# Predictions of a model fitted to DFT for known or invented materials (not first-principles results)

Compound & Symmetry & System & Method & Remark & Result \\
\hline
YH2 on SiGe(110) & - & - & ML-r²SCAN with HSE06 band edges & this method failed a lab check & φ$_{Bn}$ 0.57 eV \\
InSbS & Pm & substitutional Se on the S site (Se$_{S}$), in the growth that favours it most & ML-r²SCAN+rVV10 with HSE06 band edges & further charges may be stable & E$_{form}$ (E$_{F}$ at midgap) -0.08 eV \\
monolayer MoTe2 on Pb(111) & - & - & ML-r²SCAN+rVV10 & - & unrelaxed interfacial cleavage energy 0.43 J/m^2 \\
ordered Mg$_{0.2}$Cd$_{0.8}$S & I$\bar{4}$ & substitutional Sn on the S site (Sn$_{S}$), in the growth that favours it most & ML-r²SCAN+rVV10 with HSE06 band edges & further charges may be stable & E$_{form}$ (E$_{F}$ at midgap) 2.50 eV \\